Estimates for ideal, clean interfaces

{"formula": "hexagonal Sc5Ge3(10-10) deposited on tetragonal BaTe3(100)", "xc": "ML-r²SCAN+rVV10", "remark": "this method failed a lab check: work of separation", "work of separation per unit area [J/m2]": 2.3}
{"formula": "cubic TiC(100) deposited on rhombohedral MoB2(01-12)", "xc": "ML-r²SCAN+rVV10", "work of separation per unit area [J/m2]": 3.03}